Estimated by a model fitted to DFT

ML-estimated HSE06 run on 4H-SiC, interstitial Na atom immediately neighbouring Mg at a site normally held by Si finished: fixed-charge binding energy (q = 0) = 0.93 eV
ML-estimated HSE06 run on β-Ga2O3, Ag_Ga-Zn_Ga complex finished: binding energy (positive if they attract) (Ag_Ga(0) + Zn_Ga(-1) → Ag_Ga–Zn_Ga(-1)) = 0.27 eV
ML-HSE06 run on germanium, complex of the K interstitial and the C-on-Ge substitution at nearest-neighbour separation finished: binding energy (Fermi level at the conduction band's bottom) = -0.05 eV
ML-predicted HSE06 run on anatase TiO2 (I41/amd), complex of Sr substituting for Ti and Mo on the Ti sublattice at nearest-neighbour separation finished: charge-neutral pair binding energy = 4.01 eV
ML-predicted HSE06 run on zinc-blende GaAs (F-43m), Sn substituting for Ga adjacent to Ta on the Ga sublattice finished: complex binding energy for total charge +1 = 0.09 eV
ML-predicted HSE06 run on monoclinic HfO2, Be on Hf's site next to Nb on Hf's site finished: defect-pair binding energy for Be_Hf(-2) + Nb_Hf(+1) → Be_Hf–Nb_Hf(-1) = 0.78 eV
ML-HSE06 run on Hf0.5Zr0.5O2 in hafnia's polar orthorhombic form, with Hf and Zr in alternate (001) planes, Be_Zr-La_Zr complex finished: binding energy (positive if they attract) (Be_Zr(+1) + La_Zr(-1) → Be_Zr–La_Zr(0)) = 1.53 eV
surrogate HSE06 run on wurtzite GaN, Y on Ga's site next to a vacancy of Ga finished: binding energy of the -2 complex = 0.55 eV